Estimates, from a fitted model

# ML-estimated compression modulus [GPa]; ML-estimated enthalpy of formation [eV/atom]; ML-estimated Youngs modulus [GPa]
GdB0.44Pd2.96Pt0.04, 146 -0.80 130
AlP4Se8, 20.1 -0.30 26
Ba0.3Sr0.7GaSi, 52 -0.51 90
Mg2.96Be0.04Sb2, 38.8 -0.48 40
ZnSbSe, 39.2 -0.44 57
YCo4Sb12, 93 -0.25 140
Cs0.747Na0.083Fe1.72S2 [I4/mmm, tetragonal], 27.2 -0.88 39
GeIO, 20.2 -1.05 31
LiRb3(RhO3)2, 41.3 -1.40 45
CoFe2, 171 -0.08 210
Ba3Lu4Te9, 37.2 -1.71 53
ZnAgO2, 113 -0.89 90
BaRhF, 72 -2.11 74
RbYF4, 48.5 -3.99 58
NiCuO2, 148 -1.05 160
RbMgF4 [P21/c, monoclinic], 37.0 -3.09 50
EuFe0.08Cu1.74Sb2, 58 -0.55 64
Be3Ga1.96Mo0.04Si6O18, 172 -2.97 200
Fe2.01SiO4.43F1.64H0.36, 118 -2.34 150
CuSi, 119 -0.04 160
SrSi2.4Au3.6, 101 -0.37 100
Re0.7Ru0.3, 351 -0.10 480
Ba0.92Ni4Sb7.67Sn4.33, 82 -0.30 110
Fe0.9336Mn0.0094O, 155 -1.45 140